Estimates, from a fitted model

The tabulated ML-estimated modulus of compression of Sc7Fe3 is 80 GPa.

The tabulated ML-estimated modulus of compression of LaSb12Si4 is 66 GPa.

The tabulated ML-estimated modulus of compression of ErP12Os4 (Im-3, cubic) is 200 GPa.

The tabulated ML-estimated modulus of compression of NbC0.8869N0.0771 (Fm-3m, cubic) is 270 GPa.

The tabulated ML-estimated modulus of compression of SrCo2B2 is 100 GPa.

The tabulated ML-estimated modulus of compression of La2Yb3P7 is 110 GPa.